{"compound": "fcc germanium", "system": "dilute solid solution of antimony", "method": "ML-DFT (r2SCAN)", "enthalpy of dissolution of the solute from its elemental form [eV]": 0.76}